formula  symmetry  system  functional  remark  result
Ta3NbV5Ge3C2  Pmmm  -  ML-r2SCAN, from the Fermi surface  -  mean plasma frequency 2.96 eV
I4/mmm Ba4As2O(001) on P63/mmc MoSe2(0001)  -  -  ML-r2SCAN+rVV10 with HSE06 band edges  -  valence offset (film less substrate) 0.87 eV
Cu2MoO4  Fddd  interstitial H, in the growth that favours it most  ML-r2SCAN with HSE06 band edges  further charges may be stable  formation energy with Fermi level in mid gap 1.44 eV
monoclinic MnZrS<sub>4</sub>  P2/m  -  ML-HSE06 hybrid DFT  -  predicted band gap 0.75 eV
tetragonal MgAl<sub>2</sub>GeN<sub>4</sub>  I-42m  antisite Mg on the Al sublattice, in the growth limit that most favours this defect  ML-r2SCAN with HSE06 band edges  further charges may be stable  formation energy with Fermi level in mid gap 0.93 eV
cubic Co<sub>21</sub>Ag<sub>2</sub>B<sub>6</sub>  Fm-3m  -  ML-r2SCAN meta-GGA  without LO-TO splitting  top optical phonon 572 cm⁻¹
monoclinic Nb<sub>2</sub>Mo<sub>2</sub>O<sub>11</sub>  Cm  F on the O site  an ML model of the study of a defect (r2SCAN, against HSE06's band edges)  further charges may be stable  defect's formation energy in mid-gap, under the growth that favours it -0.87 eV
In<sub>0.375</sub>Al<sub>0.5625</sub>Ga<sub>0.0625</sub>N/MgZnO (Mg fraction 0.375) heterojunction, strained to Mg<sub>0.25</sub>Zn<sub>0.75</sub>O (0001)  -  -  ML-HSE06 with spin–orbit coupling  this method failed a lab check  hole barrier from the first layer into the second 0.32 eV